Estimated by a model fitted to DFT

monoclinic HfO2 (P21/c), Zr on Hf's site next to interstitial Fe by surrogate DFT-HSE06 → complex binding energy (positive if bound) for Zr_{Hf} (q = 0) + Feᵢ (q = -1) → (Zr_{Hf}-Feᵢ) (q = -1) 0.23 eV
zinc blende aluminum arsenide (F-43m, #216), Lu–Zr defect pair (Lu_{Al}–Zr_{Al}) by estimated DFT-HSE06 → complex binding energy (positive if bound) for Lu_{Al} (q = 0) + Zr_{Al} (q = 0) → (Lu_{Al}-Zr_{Al}) (q = 0) 0.1 eV
diamond cubic Si (Fd-3m), interstitial H next to interstitial Ni by ML-estimated DFT-HSE06 → complex binding energy (positive if bound) for Hᵢ (q = +1) + Niᵢ (q = 0) → (Hᵢ-Niᵢ) (q = +1) 0.26 eV
wurtzite aluminum nitride, P–Si defect pair (P_{Al}–Si_{Al}) by ML-predicted DFT-HSE06 → complex binding energy (positive if bound) for P_{Al} (q = -2) + Si_{Al} (q = +1) → (P_{Al}-Si_{Al}) (q = -1) 1.38 eV
cubic scandium oxide, Al–Cl defect pair (Al_{Sc}–Cl_{O}) by ML-estimated DFT-HSE06 → complex binding energy (positive if bound) for neutral pair from neutral constituents 1.05 eV
4H-silicon carbide (P6₃mc, #186), Nb–P defect pair (Nb_{Si}–P_{Si}) by ML-predicted DFT-HSE06 → complex binding energy (positive if bound) for Nb_{Si} (q = +1) + P_{Si} (q = +1) → (Nb_{Si}-P_{Si}) (q = +2) -0.41 eV
zinc-blende InP (F-43m), Na on In's site next to a vacancy of P by ML-predicted DFT-HSE06 → complex binding energy (positive if bound) for neutral pair from neutral constituents 2.55 eV
wurtzite ZnO (P63mc), Zr on Zn's site next to interstitial Cl by ML-estimated DFT-HSE06 → complex binding energy (positive if bound) for p-type limit, E_F = E_v -0.89 eV
ZrSiO4 (I41/amd), vacancy of Si next to a vacancy of Si by surrogate DFT-HSE06 → complex binding energy (positive if bound) for Vac_{Si} (q = -3) + Vac_{Si} (q = -1) → (Vac_{Si}-Vac_{Si}) (q = -4) 0.38 eV
wurtzite gallium nitride, Li–Nb defect pair (Li_{Ga}–Nb_{Ga}) by ML-predicted DFT-HSE06 → complex binding energy (positive if bound) for E_F = E_v + E_g/2 2.25 eV
theta-alumina (C2/m, #12), C–Hf defect pair (C_{O}–Hf_{Al}) by surrogate DFT-HSE06 → complex binding energy (positive if bound) for C_{O} (q = -2) + Hf_{Al} (q = +1) → (C_{O}-Hf_{Al}) (q = -1) 2.06 eV
IGZO (P2/m, #10), Hf–S defect pair (Hf_{Zn}–S_{O}), an ordered alloy by surrogate DFT-HSE06 → complex binding energy (positive if bound) for Hf_{Zn} (q = +2) + S_{O} (q = +2) → (Hf_{Zn}-S_{O}) (q = +4) -1.14 eV
diamond-cubic germanium (Fd-3m, #227), Cl–In defect pair (Cl_{Ge}–In_{Ge}) by ML-predicted DFT-HSE06 → complex binding energy (positive if bound) for Cl_{Ge} (q = +2) + In_{Ge} (q = -1) → (Cl_{Ge}-In_{Ge}) (q = +1) 1.46 eV
rutile tin dioxide (P4₂/mnm, #136), B–vacancy defect pair (B_{Sn}–Vac_{Sn}) by ML-DFT-HSE06 → complex binding energy (positive if bound) for B_{Sn} (q = -1) + Vac_{Sn} (q = -3) → (B_{Sn}-Vac_{Sn}) (q = -4) 0.05 eV
zinc-blende SiGe (F-43m), Bi on Ge's site next to Sn on Ge's site, an ordered alloy by ML-predicted DFT-HSE06 → complex binding energy (positive if bound) for neutral pair from neutral constituents -0.03 eV
zinc blende ZnSe, Ba–vacancy defect pair (Ba_{Zn}–Vac_{Zn}) by ML-estimated DFT-HSE06 → complex binding energy (positive if bound) for n-type limit, E_F = E_c 0.49 eV